Si0.6875Ge0.3125/Si0.28125Ge0.71875 on Si0.875Sn0.125(001) was studied in ML-HSE06+SOC (remark: this method failed a lab check), where its barrier height for electrons going from the first layer to the second layer equals 0.36 eV.

Within ML-HSE06+SOC, the AlxGa1−xSb (x = 0.4375)/CdS1−xSex (x = 0.5625) interface, strained to InAs (001) (remark: this method failed a lab check) is found to have a barrier height for electrons going from the first layer to the second layer of -1.06 eV.

the Al0.0625Ga0.9375As0.5P0.5/AlxGa1−xAs (x = 0.125) interface, strained to GaAs (110) was studied in ML-HSE06+SOC (remark: this method failed a lab check), where its barrier height for electrons going from the first layer to the second layer equals -0.12 eV.

Within ML-HSE06+SOC, Zn0.3125Mg0.6875Te/Cd0.6875Mg0.3125Se0.1875Te0.8125 on Hg0.625Zn0.375Te(001) (remark: this method failed a lab check) is found to have a barrier height for electrons going from the first layer to the second layer of -0.73 eV.